Estimates for ideal, clean interfaces

| Compound | Method | Remark | Work of separation W<sub>sep</sub> [J/m²] |
|---|---|---|---|
| Pm-3m YMg(100) on R-3m Ca2AsI(10-14) | ML-r²SCAN+rVV10 | this method failed a lab check: work of separation | 0.87 |
| hexagonal TaB<sub>2</sub>(10-11) grown on rhombohedral BaTiF<sub>6</sub>(11-20) | ML-r²SCAN+rVV10 | this method failed a lab check: work of separation | 0.48 |
| hexagonal Li<sub>3</sub>N(10-10) grown on monoclinic HfSe<sub>3</sub>(001) | ML-r²SCAN+rVV10 | - | 0.83 |
| rhombohedral PtTe(0001) grown on orthorhombic SrZnO<sub>2</sub>(001) | ML-r²SCAN+rVV10 | this method failed a lab check: work of separation | 0.65 |
| orthorhombic Hf<sub>3</sub>AlN(001) grown on hexagonal Nb<sub>3</sub>S<sub>4</sub>(10-10) | ML-r²SCAN+rVV10 | - | 2.14 |
| cubic LiZn(110) grown on cubic Cu<sub>3</sub>TaS<sub>4</sub>(110) | ML-r²SCAN+rVV10 | this method failed a lab check: work of separation | 1.18 |
| hexagonal Ti<sub>3</sub>Al(0001) grown on monoclinic NbTe<sub>2</sub>(20-1) | ML-r²SCAN+rVV10 | - | 1.82 |
| orthorhombic Ni<sub>3</sub>B(010) grown on hexagonal Nb<sub>3</sub>S<sub>4</sub>(11-20) | ML-r²SCAN+rVV10 | - | 2.54 |
| Pm-3m Ca3PN(110) on Fddd Sc2Te3(001) | ML-r²SCAN+rVV10 | - | 1.25 |
| Pnnm RuSb2(110) on P63/mmc WSe2(0001) | ML-r²SCAN+rVV10 | - | 0.33 |
| rhombohedral Y<sub>2</sub>C(0001) grown on cubic SnF<sub>3</sub>(111) | ML-r²SCAN+rVV10 | this method failed a lab check: work of separation | 4.39 |
| cubic SiGe(110) grown on cubic Ge(100) | ML-r²SCAN+rVV10 | - | 1.89 |
| hexagonal Nb<sub>2</sub>GaC(0001) grown on cubic CaTe(100) | ML-r²SCAN+rVV10 | this method failed a lab check: work of separation | 1.46 |
| Pnma PtSi(101) on Fm-3m Pt(110) | ML-r²SCAN+rVV10 | - | 4.19 |
| cubic Co(111) grown on hexagonal Tl(10-10) | ML-r²SCAN+rVV10 | - | 2.04 |
| cubic YPt<sub>2</sub>(100) grown on cubic Si(100) | ML-r²SCAN+rVV10 | this method failed a lab check: work of separation | 3.31 |